ML-r2SCAN predicts that CaSi2B2O8 (space group P-1) has an elastic constant (C44) of 108.1 GPa.
ML-r2SCAN predicts that Sr2Au4GaAs3 (space group P-4m2) has a mean sound speed of 1.70 km/s.
ML-r²SCAN+SOC gives CaNi2O2 (space group P-3m1) a conduction spin splitting coefficient α of 0.0000 eV Å.
ML-r2SCAN gives HfVSb4 (space group Pnma) a reflectance (550 nm) of 54.1 %.
ML-r²SCAN+rVV10 predicts that Ca3Zn2O4Br2 (space group I4/mmm) (at T = 300 K) has a lattice thermal conductivity (c) of 0.65 W/(m K).
ML-r2SCAN gives Mg5Au4Ga4 (space group I4/m) a daylight through a 10 nm film of 17.2 %.
ML-r²SCAN+rVV10 gives Mg15Ge2Se8S9 (space group Fmm2) (at 300 K) a median free path (heat carriers) of 34.3 nm.
ML-r2SCAN predicts that La7Ce3Ag2IrPt4 (space group P21/c) has a resistivity times mean free path of 34.1 ×10⁻¹⁶ Ω m².